Crystal	Space group	Theory	Predicted energy gap [eV]
Ca2Pt3O8	C2/m	ML-HSE	3.01